Ba6Sr8Zn in R-3 | ML-r2SCAN | cohesive energy: 1.9 eV per atom
In4Se4Ta in I4/m | ML-r2SCAN | cohesive energy: 3.6 eV per atom
LiMnTe4 in P21/c | ML-r²SCAN+rVV10 | cohesive energy: 3.0 eV per atom
Zn2Si4Ag6PdRh2 in P21/m | ML-r2SCAN | cohesive energy: 3.8 eV per atom
GaIS in P21/c | ML-r2SCAN | cohesive energy: 3.1 eV per atom
HfZn2Ge2 in Cmcm | ML-r2SCAN | cohesive energy: 3.6 eV per atom
Hf2O6Th in P-31m | ML-r2SCAN | cohesive energy: 7.8 eV per atom
V2SnBr6 in P1 | ML-r²SCAN+rVV10 | cohesive energy: 3.5 eV per atom
CuInMg6 in P-3m1 | ML-r2SCAN | cohesive energy: 2.1 eV per atom
Cu3NiO10Os2 in Imma | ML-r2SCAN | cohesive energy: 4.8 eV per atom
Ag3Fe18La2Si12Y4 in R-3m | ML-r2SCAN | cohesive energy: 4.8 eV per atom
Bi3O6PbY2 in P-3m1 | ML-r2SCAN | cohesive energy: 5.0 eV per atom